Throughout this document, values are a machine-learned model's estimates of what the named functional would produce, not calculations or measurements. Some random noise has been added.

In the ML-predicted DFT (r2SCAN) description of a single Zn interstitial at the buried interface of Ti2Ga3 (relaxed from COD 1522704)-covered Si(111) (remark: an idealized interface), the dopant segregation energy (positive if the dopant prefers the semiconductor interior to every interface site) is -2.8 eV.
In this work, the solute segregation energy (energy with the dopant at its preferred interface site less that with it in the semiconductor) for an interstitial Ni atom at the ZrSi/Ge(100) interface (remark: an idealized interface) at the ML-predicted DFT (r2SCAN) level is about -2.03 eV.
Result for Ta(110) deposited over 10.6 atoms/nm² of S on Ti5Si3(10-10) (remark: this method has passed no lab check, and failed one on pairs that react), ML-predicted r2SCAN+rVV10 level, relaxed separation energy per unit area: 1.86 J/m^2.
In ML-predicted hybrid DFT (HSE06), the pairing energy (energy cost of separating the pair) for neutral pair from neutral constituents associated with As on P's site next to H on P's site in zinc-blende GaP (F-43m) is 0.48 eV.
This section concerns interstitial Al at the interface of SiGe(100) with an overlayer of Dy2O3 (remark: an idealized interface; a learned potential made the glass), whose segregation energy per atom (most stable interface position minus a position inside the semiconductor) in ML-predicted DFT (r2SCAN) is about -5.67 eV.
Our ML-predicted DFT (r2SCAN) estimate of the dopant segregation energy for the Ti3Pt5/Si(111) heterointerface hosting one W atom in an interstitial position (remark: an idealized interface) is about -2.4 eV.
For substitutional S at the interface that Si(100) forms with Ga0.9Al0.1O1.5 (remark: an idealized interface; a learned potential made the glass), the ML-predicted DFT (r2SCAN) best-site segregation energy (interface minus semiconductor interior) is about -1.36 eV.
Q: What is the ML-predicted DFT (r2SCAN) interfacial dopant segregation energy for the Zr_i defect at the interface between RhSb and Si(100) (remark: an idealized interface)? A: -2.8 eV.
